Machine-learning estimates for possibly hypothetical materials:

Al0.0625Ga0.9375As0.1875Sb0.8125/In0.375Ga0.625As0.875Sb0.125 on GaAs(001) was studied in ML-HSE06 + spin-orbit coupling (remark: this method failed a lab check), where its conduction-band offset (In0.375Ga0.625As0.875Sb0.125 minus Al0.0625Ga0.9375As0.1875Sb0.8125) equals -0.50 eV.
Within ML-DFT (r2SCAN), the (001) surface of strontium tellurite (SrTeO3) in #62 is found to have a valence band maximum below the vacuum level of 5.47 eV.
Within ML-DFT (r2SCAN), glassy (Ga2O3)0.356(La2O3)0.339(WO3)0.305 (remark: a learned potential made the glass) is found to have a static relative permittivity ε_r of 16.8.
Within ML-r2SCAN and r2SCAN+rVV10, BiInAl2S6 in #15 is found to have a high-frequency relative permittivity of 6.84.
Within ML-r2SCAN+rVV10 with HSE06 band edges, a LiC(101)/MoSe2(0001) heterostructure is found to have a valence-band offset (LiC minus MoSe2) of -1.15 eV.
glassy (In2O3)0.288(Ga2O3)0.227(SnO2)0.394(ZnO)0.091 was studied in ML-r2SCAN+rVV10 (remark: a learned potential made the glass), where its tensile modulus equals 116 GPa.
Within ML-DFT (r2SCAN), Ba3SrSn2Sb4 in #2 is found to have an isotopically pure average lattice thermal conductivity at 300 K (r2SCAN, BTE) of 0.67 W/m·K.
Cu2FeS3 in #62 was studied in ML-DFT (r2SCAN), where its shear elastic modulus equals 22.9 GPa.